These calculated values have been blurred a little, so none is exact

| Formula | System | Theory | Remark | Result |
|---|---|---|---|---|
| cubic diamond (C) | S occupying one C site immediately neighbouring As at a site normally held by C | approximate HSE06 | As_C–S_C(+1) has rearranged away from the named sites; the host may rearrange around As_C–S_C(+1) | thermodynamic charge transition level (+2/+1) from the valence band 1.28 eV |
| ferroelectric orthorhombic HfO2 | C_O substitutional defect paired with a single Sr atom replacing Hf at nearest-neighbour distance | approximate HSE06 | - | ε(0/-1) above the valence band maximum 3.54 eV |